Crystal; Space group; System; Functional; Remark; Result
triclinic Ag₃RuS₈; P1; -; ML-DFT-r2SCAN; -; bulk elastic modulus 55 GPa
a-Si₀.₇₁Al₀.₁₇La₀.₁₂O₁.₈₅₅; -; -; ML-r2SCAN+rVV10; a learned potential made the glass; energy of formation from the elements -3.10 eV per atom
triclinic Zr₃Ir₂N₃; P1; -; ML-DFT-r2SCAN; -; shear modulus 113 GPa
a-Sb₃₇Te₂₈W₃₅; -; -; ML-r2SCAN+rVV10; a learned potential made the glass; modulus of elasticity 51.0 GPa
hexagonal Ba (101̄0); P6₃/mmc; -; ML-DFT-r2SCAN; -; electron work function 2.35 eV
triclinic LiPbAs₃O₉; P1̄; -; ML-r2SCANh; -; optical dielectric constant 3.28
cubic Ga₃InSb₄; P4̄3m; Cr at the Ga position (Cr_Ga); ML-r2SCAN+rVV10 with HSE06 band edges; further charges may be stable; (0/−) defect level above the top of the valence band 0.27 eV
orthorhombic LaOCl; Pnma; -; ML-DFT-r2SCAN; -; average linear thermal expansion coefficient at room temperature 14.5 ×10⁻⁶ K⁻¹
amorphous B₁₉Co₇Ga₆₉Ta₅ alloy; -; -; ML-DFT-r2SCAN; "a learned potential made the glass; the modulus is about 15% above a fully relaxed glass's"; modulus of elasticity 96 GPa
rhombohedral La₂Cu₁₇; R3̄m; -; ML-DFT-r2SCAN; -; intrinsic resistivity at 300 K 25.8 μΩ·cm
zircon-type hafnium silicate (110) on cubic strontium titanate (110), coincidence cell 2; -; -; ML-r2SCAN+rVV10; this method failed a lab check; W_sep 1.94 J m⁻²
a-Zr₀.₈₆Lu₀.₁₄O₁.₉₃; -; -; ML-r2SCAN+rVV10; a learned potential made the glass; modulus of elasticity 137 GPa